Approximate values: calculated results with some random noise added.

If approximate r2SCAN is used for the complex formed by substitutional zinc on the tin site and substitutional indium on the tin site in rutile SnO2 (P42/mnm) (remark: the host may rearrange around In_Sn–Zn_Sn(-1)), the resulting trap level Et − Ev (1-/2-) is 0.71 eV.
The approximate HSE06 data give the pair binding energy (energy cost of separating the pair) for neutral pair from neutral constituents for the complex formed by substitutional phosphorus on the silicon site and substitutional lanthanum on the hafnium site in HfSiO4 (I41/amd) as about 6.2 eV.
With approximate r²SCAN with HSE06 band edges, the n-type SBH for a Pt5Ga3 contact to AlN(000-1) (remark: this method failed its lab check) is 3.1 eV.
For monolayer MoSi2N4 on Al(111), the unrelaxed work of adhesion expected from approximate r²SCAN+rVV10 is about 0.09 J/m2.
Within approximate r2SCAN, the energy of the lowest-lying structure found with net charge -2 and pair distance 4.54 Å, referenced to the closest pair for W on Hf's site next to a vacancy of Hf in monoclinic HfO2 (P21/c) (remark: W_Hf–v_Hf can rearrange into a lower defect) comes to 1.18 eV.
Next is the SiC(111)B [F-43m]/orthorhombic InGaN2(100) [wurtzite (11-20)] interface, where approximate r²SCAN+rVV10 with HSE06 band edges puts the valence-band edge of SiC above that of InGaN2 at -0.08 eV.
What does approximate r2SCAN give for the segregation energy at the most favorable site of the Pd host with Si solute at T = 400 K? -1.89 eV.
Approximate r²SCAN (VASP, relaxed) predicts the n-SBH change for a substitutional arsenic dopant at the a-Ti0.50(Si,Ge)0.50-on-Si0.5Ge0.5 contact (wide sample 6, atomic layer 2, Si site 3, neighbouring atoms: 2 Ge and 2 Si) to be -0.16 eV.
Density functional theory with approximate r2SCAN puts the trap level Et − Ev (1+/1-) for the complex formed by substitutional titanium on the aluminum site and substitutional germanium on the aluminum site in AlN at 4.1 eV.
With exchange and correlation described by approximate r2SCAN, the pair binding energy (energy cost of separating the pair) for (Sn_{Si}–Cu_{i})′ from Sn_{Si}^{×} + Cu_{i}′ for the complex formed by an interstitial copper atom and substitutional tin on the silicon site in low quartz (SiO2) (remark: the host may rearrange around Sn_Si–Cu_i(-1); the host may rearrange around Cu_i(-1)) is 2.8 eV.
Entry for the interface of β-AlInxGa1−xO3 (x = 0.25) with β-(InxGa1−x)2O3 (x = 0.125) grown on β-Ga2O3(010) (remark: this method failed a lab check: barrier for holes): approximate dielectric-dependent hybrid+SOC valence-band edge of β-AlIn0.25Ga0.75O3 above that of β-In0.25Ga1.75O3 = 0.02 eV.
Note on C on N's site next to Zn on Ga's site in wurtzite GaN (P63mc): trap level Et − Ev (4+/1-) with approximate HSE06 is about 0.3 eV.
Going by approximate HSE06+SOC, the conduction-band edge of In0.3125Ga0.6875Sb above that of GaSb for the interface of GaSb with InxGa1−xSb (x = 0.3125) grown on GaSb(001) should be about -0.06 eV.
